Machine-learning estimates for possibly hypothetical materials (not first-principles results):

We ran ML-r²SCAN+rVV10 on Ce2InAgTe4S in Cc, No. 9 and found that its bulk modulus of elasticity is 42 GPa. When Mo5TcRu2 in Pmma, No. 51 is calculated with ML-r²SCAN, the bulk modulus of elasticity is 293 GPa.